At the ML model of a dielectric-dependent hybrid + spin-orbit coupling level, the β-Al₁.₂₅In₀.₅Ga₀.₂₅O₃/β-(AlₓGa₁₋ₓ)₂O₃ (x = 0.25) heterojunction on a (001) β-Al₀.₅Ga₁.₅O₃ substrate (remark: this method failed a lab check) shows a valence band step from β-Al₀.₅Ga₁.₅O₃ to β-Al₁.₂₅In₀.₅Ga₀.₂₅O₃ of -0.05 eV.